Values estimated by a neural network for materials that may not exist

La12GeSi6 (100) (Im-3) was studied in ML-r2SCAN, where its surface formation energy equals 0.9 J m-2.

Within ML-r2SCAN, Al3Ir2La (001) (C2/m) is found to have a surface formation energy of 1.4 J m-2.

Within ML-r2SCAN, AgNb5 (103) (P4/mmm) is found to have a surface formation energy of 2.1 J m-2.

Within ML-r2SCAN, PtW (100) (Pnma) is found to have a surface formation energy of 2.7 J m-2.

In4BeZn2Te9 (100) (C2) was studied in ML-r2SCAN+rVV10, where its surface formation energy equals 0.5 J m-2.

Ru9AgSr8O36 (01-1) (P1) was studied in ML-r2SCAN+rVV10, where its surface formation energy equals 0.6 J m-2.

Within ML-r2SCAN, Nb3CaO8 (001) (Cm) is found to have a surface formation energy of 0.7 J m-2.

Within ML-r2SCAN+rVV10, CuNi3 (100) (C2/c) is found to have a surface formation energy of 2.5 J m-2.

Within ML-r2SCAN, the (10-14) surface of Y7Sb8Te16Pd8Pt7 (R-3m) is found to have a surface formation energy of 0.7 J m-2.

Within ML-r2SCAN+rVV10, the (100) surface of SnGeSe4 (I-4) is found to have a surface formation energy of 0.5 J m-2.

The (10-10) surface of CsCu7Sn8 (P-3m1) was studied in ML-r2SCAN, where its surface formation energy equals 0.5 J m-2.

AlHf2Ge3 (011) (C222) was studied in ML-r2SCAN, where its surface formation energy equals 1.4 J m-2.